Machine-learning estimates, not calculations

| crystal | symmetry | case | functional | remark | result |
|---|---|---|---|---|---|
| monoclinic HfO2 | P21/c | In on Hf's site next to La on Hf's site | ML-hybrid DFT (HSE06) | - | binding energy E$_{b}$ (energy cost of separating the pair) for In$_\text{Hf}^{+}$ + La$_\text{Hf}^{0}$ → (In$_\text{Hf}$–La$_\text{Hf}$)$^{+}$ 1.25 eV |
| monoclinic gallia | - | fluorine-zinc pair (F$_\text{i}$–Zn$_\text{Ga}$) | estimated hybrid DFT (HSE06) | - | binding energy E$_{b}$ (energy cost of separating the pair) for n-type limit, E$_{F}$ = E$_{c}$ -0.21 eV |
| low quartz (silicon dioxide) | - | sodium-zinc pair (Na$_\text{i}$–Zn$_\text{Si}$) | surrogate hybrid DFT (HSE06) | - | binding energy E$_{b}$ (energy cost of separating the pair) for Zn$_\text{Si}^{-}$ + Na$_\text{i}^{+}$ → (Zn$_\text{Si}$–Na$_\text{i}$)$^{0}$ 1.64 eV |
| wurtzite aluminum nitride | - | chromium-gallium pair (Cr$_\text{i}$–Ga$_\text{Al}$) | ML-estimated hybrid DFT (HSE06) | - | binding energy E$_{b}$ (energy cost of separating the pair) for n-type limit, E$_{F}$ = E$_{c}$ 0.34 eV |
| A-type lanthanum(III) oxide | - | rhenium-indium pair (Re$_\text{La}$–In$_\text{La}$) | ML-predicted hybrid DFT (HSE06) | shallow levels aren't counted | (+/0) donor level above the valence band 3.81 eV |
| θ-aluminium oxide | C2/m | germanium-chlorine pair (Ge$_\text{Al}$–Cl$_\text{O}$) | surrogate hybrid DFT (HSE06) | - | binding energy E$_{b}$ (energy cost of separating the pair) for Cl$_\text{O}^{+}$ + Ge$_\text{Al}^{-}$ → (Cl$_\text{O}$–Ge$_\text{Al}$)$^{0}$ 1.3 eV |
| 4H-silicon carbide | - | silicon-iodine pair (Si$_\text{C}$–I$_\text{Si}$) | surrogate hybrid DFT (HSE06) | - | binding energy E$_{b}$ (energy cost of separating the pair) for I$_\text{Si}^{+}$ + Si$_\text{C}^{0}$ → (I$_\text{Si}$–Si$_\text{C}$)$^{+}$ 1.07 eV |
| diamond-cubic silicon | - | zirconium hopping between interstitial positions, q = +2 | ML-estimated DFT (r2SCAN) | - | migration barrier 1.89 eV |
| monoclinic zirconium oxide | P2$_{1}$/c | nitrogen-silicon pair (N$_\text{i}$–Si$_\text{Zr}$) | ML-predicted hybrid DFT (HSE06) | - | binding energy E$_{b}$ (energy cost of separating the pair) for n-type limit, E$_{F}$ = E$_{c}$ 0.26 eV |